Output of a DFT surrogate for possibly hypothetical materials (not calculations):

According to ML-r²SCAN+rVV10, Hf9CdTeS12 in F-43m has a vibrational Helmholtz free energy at 50 K of 36.5 meV/atom.
At the ML-r2SCAN level, Y2NbRu5Si2 in P4/mbm shows an imaginary dielectric function ε2 (interband only) at 0.75 eV of 15.5.